Estimates, from a fitted model

Columns: ML-estimated refractive index; ML-estimated fusion temperature [K]; ML-estimated thermal conductivity κ [W/mK]; ML-estimated polycrystalline Young's modulus [GPa]; ML-estimated high-frequency dielectric constant
Ca$_{3}$H$_{12}$Al$_{2}$S$_{12}$: 1.96, 724, 1.33, 32.4, 3.9
Mo$_{2}$K$_{2}$S$_{3}$O$_{16}$: 1.74, 774, 2.12, 42.4, 3.1
SiHg2O4: 2.04, 1035, 2.37, 69, 4.0
Zr$_{0.05}$Sc$_{0.95}$F$_{3.1}$: 1.40, 1718, 7.6, 109, 2.0
Ta2GeS6: 3.45, 1340, 2.62, 67, 13
Mo₂LiRb₃O₈ [P3̄m1]: 1.66, 1076, 1.40, 31.9, 2.8
CuCs$_{4}$Cl$_{2}$O$_{2}$: 1.72, 831, 0.71, 20.9, 2.9
SiAg$_{2}$As$_{6}$S$_{12}$: 2.84, 699, 0.78, 30.9, 7.6
Zn$_{6}$Bi$_{4}$Sb$_{3}$H$_{3}$O$_{21}$: 2.09, 1234, 1.30, 104, 4.2
C3F5Mg: 1.40, 608, 3.54, 34.7, 1.9
EuSbO$_{4}$: 2.03, 1839, 6.2, 172, 4.1
ClSY: 2.10, 1500, 3.23, 47.9, 4.2
Tb6RhN10: 3.14, 1953, 4.76, 199, 9
Ba$_{0.999}$Hg$_{0.001}$CO$_{3}$: 1.64, 1374, 2.19, 57, 2.7
YNdS$_{3}$: 2.70, 1876, 1.55, 90, 6.8
Tb$_{6}$CaH$_{2}$Cl$_{2}$O$_{16}$: 1.82, 1468, 1.33, 99, 3.3
Cs2Li3Cl5: 1.61, 780, 0.83, 26.9, 2.6
EuHoO$_{3}$: 2.04, 2494, 4.06, 182, 4.1
Ba$_{3}$N$_{2}$: 2.97, 1203, 1.12, 35.7, 8
Co$_{2}$Zn$_{3}$P$_{2}$O$_{2}$: 3.13, 1349, 5.1, 151, 11
TcBaO$_{3}$: 2.71, 2117, 5.3, 193, 6.7
Cs$_{1.2}$Tl$_{0.8}$ReCl$_{6}$: 1.86, 735, 0.58, 18.1, 3.5
Pb$_{0.552}$Cd$_{0.0683}$Mn$_{0.2048}$Sr$_{0.175}$F$_{2}$: 1.66, 1032, 0.78, 61, 2.8
Be$_{1.38}$Zn$_{0.62}$SiO$_{4}$: 1.69, 1806, 7.9, 217, 2.8